Learned estimates of DFT results for known or invented materials (not first-principles results).

ML-r2SCAN + spin-orbit coupling predicts that Na4ScPaPd2F16 [Cc] has a spin splitting Δ_CB of 1.2 meV.